Predictions of a model fitted to DFT for real and hypothetical materials (not first-principles results).

ML-r2SCAN+rVV10 predicts that P-3m1 SrMg2As2(10-11) on Fm-3m SrF2(111) (remark: this method failed a lab check) has a work of separation of 0.57 J/m².

ML-r2SCAN+rVV10 gives hexagonal In<sub>2</sub>Se<sub>3</sub> (10-10) with a pyrochlore Ca<sub>2</sub>Nb<sub>2</sub>O<sub>7</sub> (110) overlayer (remark: this method failed a lab check) a work of separation of 0.64 J/m².

ML-r2SCAN+rVV10 predicts that cubic ZrN (100) with a cubic ZnGa<sub>2</sub>O<sub>4</sub> (110) overlayer (remark: this method failed a lab check) has a work of separation of 2.31 J/m².

ML-r2SCAN+rVV10 predicts that rhombohedral La<sub>4</sub>Ti<sub>3</sub>O<sub>12</sub> (0001) with a cubic TiIr<sub>3</sub> (111) overlayer (remark: this method failed a lab check) has a work of separation of 1.71 J/m².

ML-r2SCAN+rVV10 predicts that palmierite-type Sr<sub>3</sub>V<sub>2</sub>O<sub>8</sub> (01-15) with a hexagonal NiSb (0001) overlayer (remark: this method failed a lab check) has a work of separation of 1.26 J/m².

ML-r2SCAN+rVV10 predicts that Cmcm BaPd(010) on Fm-3m K2O(111) (remark: this method failed a lab check) has a work of separation of 0.39 J/m².

ML-r2SCAN+rVV10 gives rhombohedral ScBO<sub>3</sub> (10-11) with a hexagonal Re (0001) overlayer (remark: this method failed a lab check) a work of separation of 1.10 J/m².

ML-r2SCAN+rVV10 gives P4/mmm TiAlN2(110) [rock salt (100)] on Fd-3m LiZn(111) (remark: this method failed a lab check) a work of separation of 1.19 J/m².

ML-r2SCAN+rVV10 predicts that I4/mmm NbPd3(112) on P-43m Cu3VSe4(100) (remark: this method failed a lab check) has a work of separation of 1.49 J/m².

ML-r2SCAN+rVV10 predicts that palmierite-type Sr<sub>3</sub>V<sub>2</sub>O<sub>8</sub> (0001) with a tetragonal Nb<sub>5</sub>Si<sub>3</sub> (110) overlayer (remark: this method failed a lab check) has a work of separation of 1.39 J/m².

ML-r2SCAN+rVV10 gives orthorhombic Y<sub>3</sub>GaO<sub>6</sub> (110) with a cubic HfRu (111) overlayer (remark: this method failed a lab check) a work of separation of 2.17 J/m².

ML-r2SCAN+rVV10 gives fcc Cu (111) with a rhombohedral AgScO<sub>2</sub> (0001) overlayer, lattice match 2 (remark: this method failed a lab check) a work of separation of 1.68 J/m².

ML-r2SCAN+rVV10 predicts that tetragonal GeO<sub>2</sub> (100) with a hexagonal Ti<sub>2</sub>AlC (0001) overlayer (remark: this method failed a lab check) has a work of separation of 5.20 J/m².

ML-r2SCAN+rVV10 gives Pm-3m YPt3(100) on P-3m1 BaMg2Bi2(0001) (remark: this method failed a lab check) a work of separation of 2.56 J/m².

ML-r2SCAN+rVV10 gives tetragonal MgSiAs<sub>2</sub> (110) with a tetragonal BaNb<sub>4</sub>O<sub>6</sub> (001) overlayer (remark: this method failed a lab check) a work of separation of 0.90 J/m².

ML-r2SCAN+rVV10 gives hexagonal Re (0001) with a hexagonal YGa<sub>2</sub> (0001) overlayer (remark: this method failed a lab check) a work of separation of 3.74 J/m².